Machine-learning estimates, not calculations

4H-carborundum, K(i)-C(i) complex; ML-HSE06; pair binding energy (C(i)[-1] + K(i)[+1] → (C(i)-K(i))[0], positive if bound) 1.4 eV
sapphire (aluminum(III) oxide), P(O)-Hf(Al) complex; ML-predicted HSE06; pair binding energy (Hf(Al)[+1] + P(O)[+5] → (Hf(Al)-P(O))[+6], positive if bound) -1.5 eV
HfO2 (Pca21), N on O's site next to interstitial K; estimated HSE06; pair binding energy (N(O)[-1] + K(i)[+1] → (N(O)-K(i))[0], positive if bound) 0.32 eV